ML-r2SCAN+rVV10 gives RbSc13Ti6S32 (space group P2/m) (at 300 K) an isotopically pure lattice thermal conductivity of 2.09 W/(m K).
ML-r2SCAN+rVV10 predicts that Pd(111)/HfC(001) (remark: this method failed a lab check) has a work of separation of 3.27 J/m².
ML-r2SCAN predicts that H17C21SN11O5 (space group P-1) has a bulk modulus of 12.5 GPa.
ML-r2SCAN gives the (110) surface of In2Ti2O7 (space group I4/m) an ionization potential of 6.99 eV.